Rough figures, taken from calculations and perturbed at random

With approximate HSE06, we obtain for interstitial molybdenum (Mo_{i}) diffusion in zircon-type ZrSiO4 (space group No. 141) (doubly positive, unpaired electrons: 2) an Em along [0 0 1] of 1.22 eV.